# Approximate values from a learned model (not simulated directly)

ML-r2SCAN gives Al9Ni2Sr in #191 a room-temperature resistivity of 20 micro-ohm cm. ML-r2SCAN with HSE06 band edges predicts that substitutional platinum on the titanium site in TiO2 in #14 (remark: further charges may be stable) has a transition level ε(0/−) measured from the VBM of 3.0 eV. ML-r2SCAN+rVV10 predicts that MgZnGeTe3 in C2 has a hole effective mass of 0.6 m0. ML-HSEsol predicts that ordered Mg0.5Cd0.5O in #166 has a formation energy per atom of -2.0 eV per atom.